Machine-learning estimates, not calculations

Crystal; Space group; System; Method; Remark; Result
alpha-Al2O3; R-3c; interstitial Co next to interstitial Cu; estimated HSE06; shallow levels aren't counted; (5+/4+) CTL above the VBM 0.38 eV
ferroelectric orthorhombic HfO₂; -; complex of Br on the O site and Lu on the Hf site; ML-predicted HSE06; shallow levels aren't counted; (3+/2+) CTL above the VBM 0.36 eV